Estimated by a model fitted to DFT

{"compound": "cubic Y₂O₃", "system": "Se_O–Nᵢ complex", "method": "ML-predicted HSE06", "remark": "shallow levels aren't counted", "E(-1/-2) - E_VBM [eV]": 4.09}
{"compound": "β-Ga₂O₃", "space_group": "C2/m", "system": "Fᵢ–Liᵢ complex", "method": "ML-HSE06", "E_b (> 0 is attractive) for Fᵢ⁰ + Liᵢ⁺¹ ⇌ (Fᵢ-Liᵢ)⁺¹ [eV]": 0.37}
{"compound": "zinc blende ZnS", "space_group": "F4̄3m", "system": "Sb hopping between interstitial positions, 1+ charge state", "method": "ML-HSE06", "migration barrier [eV]": 0.74}
{"compound": "rock salt MgO", "system": "Cᵢ–Fᵢ complex", "method": "estimated HSE06", "E_b (> 0 is attractive) for E_F at the CBM [eV]": -0.16}
{"compound": "cubic diamond (C)", "system": "Be_C–Fᵢ complex", "method": "ML-HSE06", "E_b (> 0 is attractive) for Be_C⁻² + Fᵢ⁻¹ ⇌ (Be_C-Fᵢ)⁻³ [eV]": -1.86}
{"compound": "ZrSiO4", "space_group": "I41/amd", "system": "La on Zr's site next to a vacancy of Si", "method": "ML-predicted HSE06", "E_b (> 0 is attractive) for E_F at midgap [eV]": -0.33}
{"compound": "wurtzite AlN", "system": "La_Al–Si_Al complex", "method": "ML-estimated HSE06", "E_b (> 0 is attractive) for neutral defects [eV]": 0.49}
{"compound": "ordered ferroelectric HfZrO₄", "space_group": "Pc", "system": "Mn hopping between interstitial positions, 2+ charge state", "method": "ML-estimated r2SCAN", "migration barrier [eV]": 2.43}
{"compound": "HfSiO4", "space_group": "I41/amd", "system": "B on Si's site next to Ge on Hf's site", "method": "ML-estimated HSE06", "remark": "shallow levels aren't counted", "E(+1/0) - E_VBM [eV]": 0.7}
{"compound": "alpha-Al2O3", "space_group": "R-3c", "system": "La on Al's site next to interstitial Be", "method": "ML-estimated HSE06", "E_b (> 0 is attractive) for neutral defects [eV]": 0.36}
{"compound": "β-Si₃N₄", "system": "Li_Si–Si_N complex", "method": "ML-predicted HSE06", "remark": "shallow levels aren't counted", "E(0/-1) - E_VBM [eV]": 3.32}
{"compound": "bcc Ta", "space_group": "Im3̄m", "system": "H–vacancy pair moving on the Ta sublattice", "method": "surrogate r2SCAN", "migration barrier [eV]": 0.75}
{"compound": "alpha-GaN", "system": "C_N–Ti_Ga complex", "method": "surrogate HSE06", "E_b (> 0 is attractive) for neutral defects [eV]": 2.82}
{"compound": "bixbyite Sc₂O₃", "system": "C_Sc–In_Sc complex", "method": "ML-predicted HSE06", "E_b (> 0 is attractive) for neutral defects [eV]": 0.33}
{"compound": "baddeleyite-type HfO₂", "system": "Coᵢ–Liᵢ complex", "method": "ML-predicted HSE06", "E_b (> 0 is attractive) for Coᵢ⁰ + Liᵢ⁺¹ ⇌ (Coᵢ-Liᵢ)⁺¹ [eV]": 0.15}
{"compound": "zinc blende InP", "space_group": "F4̄3m", "system": "C hopping between interstitial positions, 2- charge state", "method": "ML-estimated HSE06", "migration barrier [eV]": 1.32}